None of the values below was calculated or measured; each is a machine-learned estimate of what the named method would yield. Some random noise has been added.

Going by estimated HSE06, the neutral complex binding energy for the nearest-neighbour pair of S on the O sublattice and the Li_i defect in zircon, ZrSiO4 should be 0.1 eV.
The interfacial segregation energy (energy at the preferred interface site, taking the semiconductor interior as zero) that estimated r2SCAN assigns to S at an interstitial site at the Si(111) face beneath a layer of HfGe (remark: an idealized interface) is -1.6 eV.
If estimated HSE06 is used for SiGe, ordered as zinc blende (the real alloy is random) containing an extra Na atom between lattice sites and the Cr_Si substitutional defect as nearest neighbours (remark: all defects neutral), the resulting binding energy is 1.3 eV.
Applied to the Rh(001)/X1 oxyorthosilicate-type La2SiO5(-101) interface with an amount of S equivalent to 0.95 ML (remark: this method failed a lab check: a work of adhesion's change between two substrates), estimated r2SCAN+rVV10 gives the impurity-modified work of separation as about 0.6 J/m2.
The short answer is that the estimated r2SCAN+rVV10 separation energy per unit area (after relaxation, impurity kept on the side that minimizes the energy) for the TiN(001)/MnP-type PtSi(011) interface after the addition of a sheet density of 4.3e14 O atoms per cm² (remark: this method has passed no lab check, and failed one on pairs that react) is 2.0 J/m2.
As for monolayer MoTe2 containing a single As atom replacing Mo and Hf on the Te sublattice as nearest neighbours (remark: all defects neutral), the binding energy with estimated HSE06 comes out at 2.03 eV.
The entry for an interface between Ir and Ge(001) containing the Al interstitial (remark: an idealized interface) records the estimated r2SCAN interfacial segregation energy as -3.3 eV.
If you need the pair binding energy for a single Pd interstitial and a single Cu interstitial on neighbouring sites in ZrO2 (P21/c) (remark: all defects neutral), estimated HSE06 gives about 0.7 eV.
Evaluating the work of adhesion (energy per area to part the interface into relaxed surfaces, leaving the impurity where the energy is lower) for the Bi(0001)/Fe2P-type Pd2Si(0001) stack with 1.56 ML of B between the layers (remark: not checked against measurements) with estimated r2SCAN gives 0.29 J/m2.
Here the pairwise binding energy for Bi substituting for O and substitutional Cu on the Hf site in adjacent positions in the Hf0.5Zr0.5O2 in hafnia's polar orthorhombic form, with Hf and Zr in alternate (001) planes lattice (remark: all defects neutral) is given by estimated HSE06 as about 6.11 eV.
Estimated HSE06 binding energy for the nearest-neighbour configuration of a single Ta interstitial and Cu substituting for Si in SiGe, ordered as zinc blende (the real alloy is random) (remark: all defects neutral): about 2.0 eV.
